Surrogate-model predictions for possibly hypothetical materials (not simulated directly)

NaAg$_2$(OH)$_3$ in P2$_1$/m, monoclinic | ML-r2SCAN | electron polaron mass 0.79 m_e